| compound | symmetry | theory | m_h* along c [m0] |
|---|---|---|---|
| K2B2As2S9 | P-1, no. 2 | ML-r2SCAN+rVV10 | 2.58 |